Estimates for ideal, clean interfaces

hexagonal Hf(10-10)/rhombohedral GaF3(01-12) | estimated r2SCAN+rVV10 (remark: this method failed a lab check: work of separation) | work of separation 2.8 J/m²
Fm-3m VH2(111) on P63/mmc Er(0001) | estimated r2SCAN+rVV10 | work of separation 2.8 J/m²
trigonal PdTe2(0001)/orthorhombic Mo2C(010) | estimated r2SCAN+rVV10 | work of separation 2.4 J/m²
hexagonal Ti2GaN(10-10)/TiO2(110) (P42/mnm) | estimated r2SCAN+rVV10 (remark: this method failed a lab check: work of separation) | work of separation 1.8 J/m²
hexagonal Pd2Ge(10-10)/cubic TiRu(100) | estimated r2SCAN+rVV10 | work of separation 4.2 J/m²
cubic TmMg(100)/hexagonal TaGe2(10-11) | estimated r2SCAN+rVV10 | work of separation 3.2 J/m²
orthorhombic Zr3AlN(001)/hexagonal TaB2(10-11) | estimated r2SCAN+rVV10 | work of separation 3.2 J/m²
orthorhombic PdSi(101)/tetragonal Ca3BN3(110) | estimated r2SCAN+rVV10 (remark: this method failed a lab check: work of separation) | work of separation 1.5 J/m²
orthorhombic TiGe2(111)/cubic YP(100) | estimated r2SCAN+rVV10 | work of separation 1 J/m²
tetragonal In(001)/hexagonal Nb3S4(10-10) | estimated r2SCAN+rVV10 | work of separation 1.5 J/m²
tetragonal CoSn2(101)/cubic TaC(100) | estimated r2SCAN+rVV10 | work of separation 1.4 J/m²
tetragonal W2B(101)/cubic TaC(100) | estimated r2SCAN+rVV10 | work of separation 3.7 J/m²
cubic Pb(110)/cubic BAs(110) | estimated r2SCAN+rVV10 (remark: this method failed a lab check: work of separation) | work of separation 1.1 J/m²
cubic Ti3InN(110)/cubic Ir(110) | estimated r2SCAN+rVV10 | work of separation 6.1 J/m²
hexagonal YCo5(11-21)/hexagonal Zr(10-11) | estimated r2SCAN+rVV10 | work of separation 4.2 J/m²
P4/mmm FePt(001) on Pnma Co2Si(101) | estimated r2SCAN+rVV10 | work of separation 4.7 J/m²
orthorhombic Ca2Al2O5(010)/tetragonal NiSi3P4(102) | estimated r2SCAN+rVV10 | work of separation 1.6 J/m²
cubic ZrRu(111)/cubic AlAs(100) | estimated r2SCAN+rVV10 (remark: this method failed a lab check: work of separation) | work of separation 3.3 J/m²
cubic ZrMo2(100)/SiO2(001) (P43212) | estimated r2SCAN+rVV10 (remark: this method failed a lab check: work of separation) | work of separation 3.4 J/m²
Pm-3m Ti3InN(110) on F-43m InAs(110) | estimated r2SCAN+rVV10 (remark: this method failed a lab check: work of separation) | work of separation 2.6 J/m²
P63/mmc Mg(10-10) on P63/mmc Zn(0001) | estimated r2SCAN+rVV10 | work of separation 1.3 J/m²
cubic NdZn(110)/tetragonal CuInSe2(101) | estimated r2SCAN+rVV10 (remark: this method failed a lab check: work of separation) | work of separation 1.8 J/m²
cubic RhSi(100)/tetragonal TiAl3(101) | estimated r2SCAN+rVV10 | work of separation 3.2 J/m²
cubic Mo(110)/tetragonal TaNi2(112) | estimated r2SCAN+rVV10 | work of separation 5.1 J/m²
F-43m ZnTe(100) on P4/nmm LaCuOSe(102) | estimated r2SCAN+rVV10 | work of separation 0.6 J/m²
orthorhombic CaSnO3(010)/tetragonal LaCuOS(001) | estimated r2SCAN+rVV10 | work of separation 1.7 J/m²
rhombohedral Ba3Nb2O8(01-12)/trigonal Ge3N4(10-10) | estimated r2SCAN+rVV10 | work of separation 1.8 J/m²
orthorhombic ZrO2(100)/tetragonal HfGeO4(001) | estimated r2SCAN+rVV10 | work of separation 2.6 J/m²
cubic ThP(100)/tetragonal Pd4Se(001) | estimated r2SCAN+rVV10 | work of separation 3.2 J/m²
P213 RhSi(110) on Fd-3m Si(110) | estimated r2SCAN+rVV10 (remark: this method failed a lab check: work of separation) | work of separation 2.3 J/m²
cubic Mo(110)/tetragonal ScVO4(110) | estimated r2SCAN+rVV10 (remark: this method failed a lab check: work of separation) | work of separation 2 J/m²
tetragonal TiAlN2(001) [rock salt (100)]/orthorhombic TaB(001) | estimated r2SCAN+rVV10 | work of separation 3.8 J/m²